Estimates, from a fitted model

Columns: ML-estimated electron affinity [electron volts]; ML-estimated band gap [eV]; ML-estimated volume per atom [Å³ per atom]; ML-estimated ΔH_f [eV/atom]; ML-estimated total thermal conductivity [W/(cm K)]
Ca₀.₁Sr₀.₉S: 1.83, 4.2, 26.7, -2.46, 0.051
K₄Rb₂Li₃P₃: 1.43, 1.4, 29.6, -0.49, 0.0130
CsK₂As (Fm3̄m): 0.92, 1.0, 36.0, -0.49, 0.0065
Cu2C3N4H5OI2: 3.64, 2.1, 14.76, -0.11, 0.0156
BaSrTe₂: 2.43, 3.3, 39.4, -1.99, 0.0300
Cs4PdCl6: 2.86, 2.3, 35.2, -1.84, 0.0055
Se2Ir0.8645I0.0455: 4.74, 0.71, 19.73, -0.41, 0.0369
Sr₃Lu₂Cr₂O₉: 1.60, 2.9, 13.16, -3.19, 0.0316